Estimated by a model fitted to DFT

Within surrogate HSE06, the Ga_O-Zn_Zr pair in monoclinic ZrO2 (remark: shallow levels aren't counted) is found to have a position of the -2/-3 level above the VBM of 3.89 eV.
Re_Si + V_Si complex in the +2 charge state in SiC (F-43m) (3C) was studied in ML-estimated r2SCAN, where its migration barrier equals 5.23 eV.
Within estimated r2SCAN, substitutional Ta on the Sc sublattice diffusing with a Sc vacancy [-2] in Sc2O3 (Ia-3) (bixbyite) is found to have a migration barrier of 3.21 eV.
Within surrogate HSE06, the nearest-neighbour configuration of P at a site normally held by O and the Nb_Hf substitutional defect in monoclinic HfO2 (P21/c) (remark: shallow levels aren't counted) is found to have a transition level above valence band (+8/+6) of 1 eV.
Within ML-HSE06, the Ga_i defect next to the Ge-on-Ga substitution in β-Ga2O3 is found to have a defect-pair binding energy for Ge_Ga(+1) + Ga_i(+1) → Ge_Ga–Ga_i(+2) of -0.15 eV.
A complex of Na substituting for C and substitutional S on the C site at nearest-neighbour separation in diamond (C) was studied in ML-predicted HSE06 (remark: shallow levels aren't counted), where its E_C − ε(+1/0) equals 3.26 eV.
Vacancy-mediated selenium diffusion in Y2O3 (Ia-3) (bixbyite, on O's site, paired with a vacancy of O, charge 0) was studied in ML-estimated r2SCAN, where its long-range migration barrier equals 2.9 eV.
Within ML-estimated HSE06, In on Zn's site next to interstitial K in wurtzite ZnO is found to have a complex binding energy with E_F at the conduction band's bottom of -0.48 eV.
Within ML-HSE06, an interstitial N atom immediately neighbouring one Sr atom in place of a host Si atom in quartz (SiO2) (P3221) (remark: shallow levels aren't counted) is found to have a -2/-3 charge-state transition energy above the VBM of 5.88 eV.
The +3 state of the Ta interstitial in GaAs (zinc-blende) was studied in ML-estimated r2SCAN, where its migration barrier equals 1.65 eV.
Substitutional Zn on the Al site in the first coordination shell of an extra Mn atom between lattice sites in wurtzite AlN was studied in ML-HSE06, where its binding energy of the pair in charge state +1 equals 1.69 eV.
Within estimated HSE06, a nearest-neighbor pair of an extra, interstitial Na atom and Si at a Cu site in cuprite Cu2O is found to have a binding energy with the Fermi level at the valence band's top of -0.54 eV.
Within estimated HSE06, Cr on interstitial sites, q = +2 in Y3Al5O12 (garnet) is found to have a migration enthalpy of 0.84 eV.
Within ML-estimated HSE06, the nearest-neighbour pair of Mg at a site normally held by Al and Sn at a site normally held by Al in alpha-Al2O3 (R-3c) is found to have a binding energy (positive if they attract) (Mg_Al(-1) + Sn_Al(+1) → Mg_Al–Sn_Al(0)) of 0.57 eV.
Within ML-predicted HSE06, the S_O-Co_i pair in A-La2O3 is found to have a binding energy of the pair in charge state +7 of -1.3 eV.
Substitutional B on the Si sublattice next to Ge at a Si site in Si2N2O (Cmc21) was studied in surrogate HSE06, where its binding energy (attraction positive) for B_Si(0) + Ge_Si(0) → B_Si–Ge_Si(0) equals 0.2 eV.
The Zn interstitial in charge state +1 in silicon was studied in surrogate HSE06, where its diffusion barrier equals 0.45 eV.
The interstitial Pd atom with charge 0 in WSe2 (P63/mmc) (bulk 2H) was studied in estimated r2SCAN, where its migration energy equals 1.05 eV.
Within surrogate HSE06, oxygen in place of one nitrogen atom next to tantalum substituting for silicon in β-Si3N4 is found to have an energy gain upon O_N(+1) + Ta_Si(+1) → O_N–Ta_Si(+2) of -0.44 eV.
Ba on Zr's site next to Y on Hf's site in HfZrO4 (Pc) (an ordered alloy) was studied in surrogate HSE06, where its binding energy (positive if they attract) (Fermi level at mid-gap) equals -0.19 eV.
The nearest-neighbour pair of the Be_Si substitutional defect and Cd substituting for Si in hafnon, HfSiO4 was studied in ML-HSE06, where its binding energy (positive if they attract) (Be_Si(+1) + Cd_Si(+1) → Be_Si–Cd_Si(+2)) equals 0.98 eV.
Within ML-estimated HSE06, As migration by the interstitial mechanism in LaAlO3 (R-3c) (rhombohedral, charge +3) is found to have an activation energy for migration of 1.98 eV.
Within estimated HSE06, the N interstitial directly beside substitutional N on the O site in wurtzite BeO (P63mc) (remark: shallow levels aren't counted) is found to have a transition level above valence band (-1/-2) of 5.12 eV.
Within ML-predicted HSE06, the nearest-neighbour configuration of Al on the Ge sublattice and the Mn interstitial in rutile GeO2 (remark: shallow levels aren't counted) is found to have a transition level for +2/+1 relative to the VBM of 1.61 eV.